None of the values below was calculated or measured; each is a machine-learned estimate of what the named method would yield. Some random noise has been added.

Density functional theory with surrogate HSE06 puts the binding energy (separated minus paired, all defects neutral) for the nearest-neighbour pair of the O_P substitutional defect and Cl at an interstitial site in GaP at 3.41 eV.
The table lists the surrogate HSE06 pair dissociation energy (energy needed to split the neutral pair into isolated neutral defects) for monoclinic HfO2 containing a vacancy left by a missing Hf atom and Sn substituting for Hf as nearest neighbours as -0.1 eV.
At the surrogate HSE06 level, the pair binding strength (energy by which the neutral pair lies below its separate neutral constituents) for the 1NN complex of a single Fe atom replacing Te with Zr at a site normally held by Te in monolayer MoTe2 is 1.00 eV.
When a single Si atom replacing N next to Mn on the Ga sublattice in wurtzite GaN (remark: all defects neutral) is treated with surrogate HSE06, the pairwise binding energy is about 1.73 eV.
